Surrogate-model predictions

monoclinic HfO2 in P21/c, Ba on Hf's site next to Sr on Hf's site by ML-HSE06 (remark: shallow levels aren't counted) => transition level above valence band (0/-2) 1.55 eV
monoclinic ZrO2 in P2_1/c, #14, Va_{Zr}-La_{Zr} associate by ML-predicted HSE06 (remark: shallow levels aren't counted) => transition level above valence band (-1/-3) 2.13 eV
diamond cubic Si in Fd-3m, Se on Si's site next to interstitial vanadium (V, which isn't a vacancy) by surrogate HSE06 => binding energy (positive if they attract) (Se_Si(0) + vanadium_i(0) → Se_Si–vanadium_i(0)) 1.23 eV
β-SiC, Va_{Si}-P_{C} associate by estimated HSE06 => binding energy (positive if they attract) (P_C(+1) + v_Si(0) → P_C–v_Si(+1)) 1.57 eV